Q: What does ML-r2SCAN give for Na2LaTcN4 (Pmn21)?
A: The r2SCAN high-frequency relative permittivity is 5.1.

Task: estimate the ML-HSE06 result for LiCu2O2 (Pnma).
Answer: ε_inf 5.3

Task: estimate the ML-r2SCAN result for Sr2AlO3F (P4/nmm).
Answer: ε_inf 3.1

Q: What does ML-HSE06 give for PbIn6Hf(BO3)8 (R-3)?
A: The ε_inf is 3.5.

Q: What does ML-r2SCAN give for Bi8RhAs7S24 (P1)?
A: The r2SCAN high-frequency relative permittivity is 11.

Task: estimate the ML-r2SCAN result for Zn4SiI12Cl4 (P21/c).
Answer: r2SCAN high-frequency relative permittivity 3.8

Task: estimate the ML-HSE06 result for Rb4KNaBi2 (P-6m2).
Answer: ε_inf 6.8

Q: What does ML-r2SCAN give for Zr3PbO8 (I-42m)?
A: The ε_inf is 5.6.

Task: estimate the ML-r²SCAN and r²SCAN+rVV10 result for Na3Ce2NpS6 (C2/m).
Answer: ε_inf 5.3

Q: What does ML-r²SCAN and r²SCAN+rVV10 give for C2H6BF4N5 (P-1)?
A: The ε_inf is 2.3.

Q: What does ML-r2SCAN give for Cd7HgF16 (P3m1)?
A: The ε_inf is 2.8.

Task: estimate the ML-r2SCAN result for lanthanum orthoniobate (Cmc21).
Answer: r2SCAN high-frequency relative permittivity 5.0

Q: What does ML-r2SCAN give for Lu2BeO4 (P21)?
A: The ε_inf is 3.8.

Task: estimate the ML-r2SCAN result for Rb5Pr4Si4O16F (I-4).
Answer: ε_inf 3.1

Task: estimate the ML-HSE06 result for Mg4Al6CrO16 (I-4).
Answer: ε_inf 2.7

Task: estimate the ML-r2SCAN result for MgCdF5·H2O (Pc).
Answer: r2SCAN high-frequency relative permittivity 2.2

Q: What does ML-r²SCAN and r²SCAN+rVV10 give for ZrGeTe3 (Pnma)?
A: The ε_inf is 14.

Task: estimate the ML-HSE06 result for Tb2Zr2O7 (P-6m2).
Answer: ε_inf 4.2

Q: What does ML-r²SCAN and r²SCAN+rVV10 give for Sr2SiPo2Se2 (P21/m)?
A: The ε_inf is 7.2.

Q: What does ML-r²SCAN and HSE06 give for CrSi11O25 (P2)?
A: The ε_inf is 2.4.

Q: What does ML-r²SCAN and r²SCAN+rVV10 give for Li3TaTe2Se2 (Cmm2)?
A: The ε_inf is 4.3.

Q: What does ML-HSE06 give for MgCoF4 (R3)?
A: The ε_inf is 2.1.

Task: estimate the ML-HSE06 result for zirconium(IV) fluoride (P21/c).
Answer: ε_inf 2.6

Task: estimate the ML-r²SCAN+U and HSE06 result for MnCo2V2O8 (I41cd).
Answer: ε_inf 5.2

Q: What does ML-r2SCAN give for Na3LiTa4I24 (Pc)?
A: The r2SCAN high-frequency relative permittivity is 5.1.

Task: estimate the ML-HSE06, on the structure from r²SCAN+U result for Zn6RuO8 (Fm-3m).
Answer: ε_inf 4.6

Task: estimate the ML-HSE06 result for ZnGdCrTiO6 (Pc).
Answer: ε_inf 5.0

Q: What does ML-r2SCAN give for Zn5Co2Ni3C20N20 (P21/m)?
A: The ε_inf is 2.9.

Task: estimate the ML-HSE06 result for (NRb4)2NaBF6 (Fm-3m).
Answer: ε_inf 2.5

Task: estimate the ML-HSE06 result for La2WMoSb2O12 (P21).
Answer: ε_inf 3.9

Q: What does ML-r²SCANh give for CaWON2 (Pna21)?
A: The ε_inf is 7.6.

Q: What does ML-HSE06 give for CsCdPuTe3 (Cmcm)?
A: The ε_inf is 6.0.